Compound & Symmetry & Case & Theory & Remark & Result \\
\hline
magnesium molybdate & C2/m & point defect H$_{\mathrm{i}}$ & ML-HSE06 & further charges may be stable & (0/-) defect level below the bottom of the conduction band 0.39 eV \\
ZnMnMg$_2$Sr & P4/mmm & - & ML-r2SCAN & - & elastic constant C$_{13}$ 14 GPa \\
Hg$_3$ZnMg$_2$S$_6$ & Fmm2 & - & ML-r2SCAN & - & absolute infrared intensity of the most intense band 725 km/mol \\
AuGeS$_3$ & I4/mmm & - & ML-r²SCAN+rVV10 & - & reflectance trough wavelength 548 nm \\
As5O4(TeO3)2F3 & C2/m & - & ML-r²SCAN+SOC & - & k-linear conduction-band spin-splitting coefficient 0.0000 eV Å \\
Tc$_4$Cu$_9$Sc$_2$Zr$_2$Mg & Cmcm & - & ML-r2SCAN & - & DOS at the Fermi level 0.526 per eV per atom \\
Sr3Cu2Pb4 & C2/m & - & ML-r2SCAN & - & minimum unscreened plasma energy over polarizations 1.84 eV \\
TaAs$_2$ (20$\bar{1}$) [C2/m]/VRh$_3$ (100) [Pm$\bar{3}$m] interface & - & - & ML-r²SCAN+rVV10 & - & contact potential difference Φ(TaAs$_2$) − Φ(VRh$_3$) 0.31 eV \\
CrAl$_2$YTe$_8$ & Amm2 & - & ML-r2SCAN & - & resistivity scaling figure of merit ρλ for the best axis 32.6 ×10⁻¹⁶ Ω m² \\
Ca$_{10}$P$_6$Se$_{24}$S & P$\bar{3}$ & at 300 K & ML-r2SCAN & - & 100 × κ$_C$/(κ$_P$ + κ$_C$) 45.0 \\
Ce3PaP8 & R-3m & - & ML-r²SCAN+U & - & transport spin polarisation -2 % \\
Au2InAl & P21/m & - & ML-r2SCAN & - & reflectivity at 450 nm 74.2 % \\
Al3Ga6Ni10SnAu2 & R-3 & - & ML-r2SCAN & - & resistivity scaling figure of merit ρλ for the best axis 10.8 ×10⁻¹⁶ Ω m² \\
Y$_3$SbO$_7$ & P$\bar{1}$ & point defect V$_{\mathrm{Y}}^{×}$, Y-rich & ML-r2SCAN & - & net moment change 1.06 Bohr magnetons \\
interface of HgTe with CdTe$_{0.8125}$Se$_{0.1875}$ (substrate: CdTe(001)) & - & - & ML-HSE06+SOC & - & predicted energy gap of CdSe$_{0.1875}$Te$_{0.8125}$ 1.12 eV \\
SnRa$_3$O & Imma & - & ML-r²SCAN+rVV10 & - & interband contribution to ε$_2$ at 2 eV 12.2 \\
ScTeP & P-1 & - & ML-r2SCAN & - & maximum phonon gap 16 1/cm \\
Ir$_2$RbF$_7$ & P$\bar{1}$ & - & ML-r²SCAN+rVV10 shifted to the HSE06 gap & - & E$_{onset}$ (direct absorption, α = 1/μm) 3.05 eV \\
PtSr$_2$BaK$_3$F$_8$ & C2/m & - & ML-r2SCAN & - & elastic constant C$_{13}$ 28 GPa \\
P-421m BaS3(100) on I-42d CuAlTe2(110) & - & - & ML-r²SCAN+rVV10 with HSE06 band edges & - & CBO (BaS$_3$ − CuAlTe$_2$) -0.77 eV \\
CoFeAs$_2$ & Pmc2$_1$ & - & ML-r2SCAN & - & transport spin polarisation 20 % \\
PdCu$_2$Ge$_6$ & Amm2 & - & ML-r2SCAN & - & Im(ε) at 633 nm 28.9 \\
LaYbSe3 & Cmcm & - & ML-r²SCAN+rVV10 & - & resistivity scaling figure of merit ρλ for the best axis 201 ×10⁻¹⁶ Ω m² \\
Ag5Bi2Sb2 & C2/m & - & ML-r²SCAN+rVV10 & - & optical absorption per unit volume of a small spherical particle in water between 400 and 700 nm 13.7 μm²/μm³ \\
Sr2Mg(CO3)3 & P31c & - & ML-r2SCAN & - & F$_{vib}$ including zero-point energy at 50 K 101.9 meV per atom \\
FeAgTl$_2$F$_6$ & Fm$\bar{3}$m & - & ML-r²SCAN+U shifted to the HSE06 gap & - & Abbe value 20.9 \\
Ga$_2$SiTe$_6$ & C2/c & - & ML-r²SCAN+rVV10 & - & predicted min. direct gap (incl. SOC) 1.05 eV \\
SbO2 & Pnma & - & ML-r²SCAN+rVV10 & - & energy distance from the lowest conduction band to the next 0.04 eV \\
DyCdGe & P-62m & - & ML-r2SCAN & - & Pugh's ratio B/G 1.70 \\
YEuLi$_2$O$_4$ & P2$_1$/c & - & ML-HSE06 & - & predicted min. direct gap (incl. SOC) 3.33 eV \\
ErNa$_3$Cs$_2$F$_8$ & Fm$\bar{3}$m & - & ML-r2SCAN & 4f moments left out & net magnetization 0.000 μ_B/atom \\
ScZrPd2Mg2 & P-3m1 & - & ML-r2SCAN & - & daylight transmission at 10 nm thickness 30.8 % \\